amorphous Ni75P11Si14 by ML-DFT (r2SCAN) (remark: a learned potential made the glass; the modulus is about 15% above a fully relaxed glass's) -> Young's modulus 125 GPa
amorphous Sb15Se21Nb64 by ML-r2SCAN+rVV10 (remark: a learned potential made the glass) -> Young's modulus 101 GPa
glassy Ni77Si14P9 by ML-DFT (r2SCAN) (remark: a learned potential made the glass; the modulus is about 15% above a fully relaxed glass's) -> Young's modulus 124 GPa
SiO2-SnO2 glass (molar ratio 58:42) by ML-r2SCAN+rVV10 (remark: a learned potential made the glass) -> Young's modulus 74 GPa
amorphous Sr40Co39Zr21 oxide by ML-r2SCAN+rVV10 (remark: a learned potential made the glass) -> Young's modulus 72 GPa
La2O3-BaO glass (molar ratio 50.4:49.6) by ML-r2SCAN+rVV10 (remark: a learned potential made the glass) -> Young's modulus 55 GPa
SiO2-WO3-Y2O3 glass (molar ratio 50.6:37.1:12.4) by ML-r2SCAN+rVV10 (remark: a learned potential made the glass) -> Young's modulus 52.2 GPa
TiO2-SiO2 glass (molar ratio 69:31) by ML-r2SCAN+rVV10 (remark: a learned potential made the glass) -> Young's modulus 91 GPa
SiO2-SnO2-Ga2O3 glass (molar ratio 56:29.7:14.3) by ML-r2SCAN+rVV10 (remark: a learned potential made the glass) -> Young's modulus 78 GPa
amorphous Ge35Ga41Se24 by ML-r2SCAN+rVV10 (remark: a learned potential made the glass) -> Young's modulus 72 GPa
amorphous Si52Cu48 oxynitride with 45% N by ML-r2SCAN+rVV10 (remark: a learned potential made the glass) -> Young's modulus 113 GPa
SnO2-In2O3-Bi2O3 glass (molar ratio 65.8:25.5:8.7) by ML-r2SCAN+rVV10 (remark: a learned potential made the glass) -> Young's modulus 106 GPa
Ni45B44Ta11 glass by ML-DFT (r2SCAN) (remark: a learned potential made the glass; the modulus is about 15% above a fully relaxed glass's) -> Young's modulus 202 GPa
P2O5-TiO2-B2O3 glass (molar ratio 26.7:51.9:21.5) by ML-r2SCAN+rVV10 (remark: a learned potential made the glass) -> Young's modulus 60 GPa
Ti33C27N23P17 glass (2.426 g/cm3) by ML-r2SCAN+rVV10 (remark: a learned potential made the glass) -> Young's modulus 183 GPa
amorphous Ba77Hf23 oxide by ML-r2SCAN+rVV10 (remark: a learned potential made the glass) -> Young's modulus 46.7 GPa
Si0.48Y0.27Hf0.25O1.16N0.47 glass by ML-r2SCAN+rVV10 (remark: a learned potential made the glass) -> Young's modulus 122 GPa
Se56As33Ge11 glass by ML-r2SCAN+rVV10 (remark: a learned potential made the glass) -> Young's modulus 15.6 GPa
La2O3-HfO2-SiO2 glass (molar ratio 75.4:17.5:7) by ML-r2SCAN+rVV10 (remark: a learned potential made the glass) -> Young's modulus 83 GPa
TiO2-Al2O3-Ta2O5 glass (molar ratio 67.5:22.5:9.9) by ML-r2SCAN+rVV10 (remark: a learned potential made the glass) -> Young's modulus 128 GPa
amorphous Ge69Si16Mo15 oxide by ML-r2SCAN+rVV10 (remark: a learned potential made the glass) -> Young's modulus 44.6 GPa
amorphous La75N20H5 at 2.243 g/cm³ by ML-r2SCAN+rVV10 (remark: a learned potential made the glass) -> Young's modulus 42.5 GPa
Nb2O5-ZrO2-GeO2 glass (molar ratio 72.4:19:8.6) by ML-r2SCAN+rVV10 (remark: a learned potential made the glass) -> Young's modulus 70 GPa
Sn0.67Sr0.33O0.67N0.67 glass by ML-r2SCAN+rVV10 (remark: a learned potential made the glass) -> Young's modulus 80 GPa